Estimates, from a fitted model

Columns: ML-estimated Debye temperature θ_D [K]; ML-estimated bulk modulus [GPa]; ML-estimated Young's modulus [GPa]
K<sub>3</sub>InAs<sub>2</sub> | 193, 20.7, 26.7
AgLu(MoO<sub>4</sub>)<sub>2</sub> | 292, 101, 80
CeTi<sub>6</sub>FeGe<sub>5</sub> | 394, 124, 184
Ni<sub>0.02</sub>Fe<sub>0.98</sub>Ge | 398, 140, 175
SAl<sub>5</sub> | 447, 71, 96
Nb5Ge2Ga | 418, 186, 259
GdGa<sub>0.5</sub>Sn<sub>0.5</sub>Pd<sub>1.25</sub> | 218, 93, 97
RbAgZrTe3 | 145, 26.6, 35.4
CeCd<sub>2</sub>Ag | 175, 60, 60
YAuSi2 (space group Cmcm) | 345, 111, 139
K2SeTe | 166, 15.7, 21.1
Rb<sub>3</sub>Ho<sub>2</sub>S<sub>2</sub>I<sub>5</sub> | 142, 18.6, 25.8
LuMnCu4 | 285, 113, 131
Mg<sub>2</sub>SiIr<sub>5</sub>P<sub>2</sub> | 272, 208, 212
CaP<sub>2</sub> | 401, 50, 80
Ce2Ni2Pb | 193, 70, 74
Ho<sub>2</sub>Ni<sub>3</sub>B<sub>5.1</sub>C<sub>0.9</sub> | 531, 187, 276
GdOsPd<sub>4</sub> | 261, 173, 166
LaSr0.46Ba0.54NiO4 | 367, 122, 152
Tm<sub>0.98</sub>Tb<sub>0.02</sub> (space group P6<sub>3</sub>/mmc) | 195, 45.3, 72
LaTi<sub>2</sub> | 211, 59, 53
LuBiRh | 191, 110, 109
LaCo4As12 | 405, 120, 202
Nb<sub>4</sub>SiRu<sub>0.4</sub>Co<sub>0.6</sub> | 417, 212, 272
Pd6PrGe4 | 259, 134, 115
Ru4Zn3KO12 | 472, 180, 172
RuIn<sub>2</sub> | 315, 127, 160
SiNi<sub>2</sub>P<sub>6</sub>O<sub>19</sub> | 568, 62, 111
Hf0.7Zr0.3 | 240, 103, 125
SrAg<sub>2</sub>SiTe<sub>4</sub> | 153, 33.9, 33.8
DyPdC | 287, 141, 144
BaCoSi | 208, 27.6, 47.9